amorphous Pb74Y26
functional: ML-DFT-r2SCAN
remark: a learned potential made the glass
density (d): 8.2 g/cm^3